Output of a DFT surrogate for materials that may not exist

## Ir4Pt5I4 (I4/m)
ML-r2SCAN meta-GGA results
lowest bare plasma energy over all polarisations: 1.3 eV

## HfNbSn (P6322)
ML-r2SCAN meta-GGA results
lowest bare plasma energy over all polarisations: 2.5 eV

## RhPdGe (P-1)
ML-r2SCAN meta-GGA results
lowest bare plasma energy over all polarisations: 3.2 eV

## Y8In6Ga5Si4 (C2/m)
ML-r2SCAN meta-GGA results
lowest bare plasma energy over all polarisations: 2.4 eV

## ScIrGaAl4 (P4/mmm)
ML-r2SCAN meta-GGA results
lowest bare plasma energy over all polarisations: 3.9 eV

## Rh3TeGa (C2/c)
ML-r2SCAN meta-GGA results
lowest bare plasma energy over all polarisations: 2.3 eV

## LaYNi2Si4 (R-3m)
ML-r2SCAN meta-GGA results
lowest bare plasma energy over all polarisations: 3.4 eV

## Ba2Y2Ni4Ir3 (C2/m)
ML-r2SCAN meta-GGA results
lowest bare plasma energy over all polarisations: 1.5 eV

## SrY9Ga2S8 (P2/m)
ML-r2SCAN meta-GGA results
lowest bare plasma energy over all polarisations: 2.8 eV

## Ca9Ti3In4Si2 (C2/c)
ML-r2SCAN meta-GGA results
lowest bare plasma energy over all polarisations: 0.8 eV

## NbSi7Ni7Mo6Pd14 (I-42m)
ML-r2SCAN meta-GGA results
lowest bare plasma energy over all polarisations: 1.7 eV

## Ag3In2BiSe6 (P-3m1)
ML-r2SCAN meta-GGA results
lowest bare plasma energy over all polarisations: 1.0 eV

## Ba3La6Al3FePb2 (Cm)
ML-r2SCAN meta-GGA results
lowest bare plasma energy over all polarisations: 1.1 eV

## Pd5InSn (P4/mmm)
ML-r2SCAN meta-GGA results
lowest bare plasma energy over all polarisations: 5.1 eV

## CaIn2Si2 (Cmcm)
ML-r2SCAN meta-GGA results
lowest bare plasma energy over all polarisations: 2.8 eV

## Ba7Ca5 (Cmmm)
ML-r2SCAN meta-GGA results
lowest bare plasma energy over all polarisations: 1.5 eV